ML-r2SCAN+rVV10 shifted to the HSE06 gap gives Na2GdSbSe4 in P2/m a birefringence at 589 nm of 0.64.
ML-r2SCAN shifted to the HSE06 gap gives Li3Eu(CO3)3 in Ama2 a birefringence at 589 nm of 0.198.
ML-r2SCAN shifted to the HSE06 gap gives CsY(BH4)4 in I41/a a birefringence at 589 nm of 0.0042.
an ML model of an independent-particle absorption spectrum (r2SCAN+rVV10, shifted to HSE06's gap) gives Tl2TeS2 in P31m a birefringence at 589 nm of 0.63.
ML-r2SCAN shifted to the HSE06 gap predicts that NaCuAs2O6 in C2/c has a birefringence at 589 nm of 0.29.
ML-r2SCAN shifted to the HSE06 gap gives K2Cu3Po2S2O12 in Pm a birefringence at 589 nm of 0.208.
ML-r2SCAN+rVV10 shifted to the HSE06 gap predicts that K2TlCd2Cl7 in I4/mmm has a birefringence at 589 nm of 0.0053.
ML-r2SCAN+rVV10 shifted to the HSE06 gap gives C24H30B2N2O2 in P-1 a birefringence at 589 nm of 0.68.
ML-r2SCAN shifted to the HSE06 gap predicts that Rb2Bi2Al2S7 in P-1 has a birefringence at 589 nm of 0.203.
ML-r2SCAN+rVV10 shifted to the HSE06 gap gives B7H13NO2S2 in Pccn a birefringence at 589 nm of 0.122.
ML-r2SCAN+rVV10 shifted to the HSE06 gap gives Sr3FeTe7 in P-1 a birefringence at 589 nm of 1.17.
ML-r2SCAN+rVV10 shifted to the HSE06 gap predicts that BaSr2S3 in P-3m1 has a birefringence at 589 nm of 0.0048.
ML-r2SCAN shifted to the HSE06 gap predicts that Na4CaZnSi4O12 in C2 has a birefringence at 589 nm of 0.0098.
ML-r2SCAN shifted to the HSE06 gap predicts that Ho3PaO7 in C2221 has a birefringence at 589 nm of 0.051.
ML-r2SCAN shifted to the HSE06 gap predicts that As3P3O4 in C2/m has a birefringence at 589 nm of 0.46.
ML-r2SCAN shifted to the HSE06 gap gives AsRuF7 in P21/c a birefringence at 589 nm of 0.116.
ML-r2SCAN shifted to the HSE06 gap gives NdOF in P-6m2 a birefringence at 589 nm of 0.031.
ML-r2SCAN shifted to the HSE06 gap gives Hf2Sn2MoWO12 in P-3 a birefringence at 589 nm of 0.163.
ML-r2SCAN+rVV10 shifted to the HSE06 gap gives C7Cl9BrLiN in C2/m a birefringence at 589 nm of 0.26.
ML-r2SCAN shifted to the HSE06 gap gives Rb3Cu3ReO8 in R-3m a birefringence at 589 nm of 0.49.
ML-r2SCAN+rVV10 shifted to the HSE06 gap predicts that RbKCl3 in R-3 has a birefringence at 589 nm of 0.40.
ML-r2SCAN+U shifted to the HSE06 gap predicts that Sc2NiTiO6 in P21/c has a birefringence at 589 nm of 0.076.
ML-r2SCAN+rVV10 shifted to the HSE06 gap predicts that BiGa2Se4 in P-421m has a birefringence at 589 nm of 0.113.
ML-r2SCAN shifted to the HSE06 gap predicts that RaGa2Bi2O7 in R32 has a birefringence at 589 nm of 0.089.